Rough figures, taken from calculations and perturbed at random

We ran approximate HSE06 on Be on Ga's site next to interstitial F in wurtzite GaN (remark: Be_Ga–F_i can rearrange into a lower defect) and found that its transition level above valence band (-1/-2) is 1.52 eV.

When B on the N site next to substitutional C on the N sublattice in h-BN (P63/mmc) is calculated with approximate HSE06 (remark: B_N–C_N(-3) may not be converged), the transition level above valence band (-2/-3) is 5.24 eV.

We ran approximate HSE06 on the 1NN complex of a single B atom replacing Si with the C_N substitutional defect in sinoite (Si2N2O) (remark: B_Si–C_N can rearrange into a lower defect) and found that its (0/-1) level measured from the valence band maximum is 2.09 eV.

When an extra, interstitial C atom in 4H-SiC is calculated with approximate HSE06, the thermodynamic charge transition level (0/-1) from the valence band is 2.81 eV.

When interstitial Li directly beside C at a site normally held by O in monoclinic Ga2O3 is calculated with approximate HSE06 (remark: the host may rearrange around C_O–Li_i(+3)), the transition level for +3/+1 relative to the VBM is 1.91 eV.

We ran approximate HSE06 on a vacant O site beside a Zr atom occupying a Sc site in cubic Sc2O3 (Ia-3) and found that its thermodynamic charge transition level (+2/+1) from the valence band is 4.42 eV.

When C on O's site next to a vacancy of O in α-Al2O3 is calculated with approximate HSE06 (remark: the host may rearrange around C_O–v_O(-2)), the transition level above valence band (-1/-2) is 5.05 eV.

When S vacancy in cubic ZnS is calculated with approximate HSE06, the transition level above valence band (+2/0) is 1.36 eV.

We ran approximate HSE06 on a Ga atom occupying a Sb site in zinc-blende GaSb (F-43m) (remark: Ga_Sb(-1) may not be converged) and found that its E(-1/-2) − E_VBM is 0.22 eV.

When the Cl_O-H_i pair in cuprite Cu2O is calculated with approximate HSE06, the transition level above valence band (+2/+1) is 0.52 eV.